Estimates for ideal, clean interfaces

{"formula": "Pb(111)/LaPO4(010)", "xc": "estimated r2SCAN+rVV10", "remark": "this method failed a lab check: a work of adhesion's change between two substrates", "W_sep [J m⁻²]": 0.34}
{"formula": "tetragonal MoO2(100)/Co2MnGa(100) interface", "xc": "estimated r2SCAN+rVV10", "W_sep [J m⁻²]": 2.6}
{"formula": "Ti3O(10-10)/Ta2GaC(0001) interface", "xc": "estimated r2SCAN+rVV10", "W_sep [J m⁻²]": 4.18}
{"formula": "ZrSi2(001)/Ni2Ge(100) interface", "xc": "estimated r2SCAN+rVV10", "W_sep [J m⁻²]": 3.22}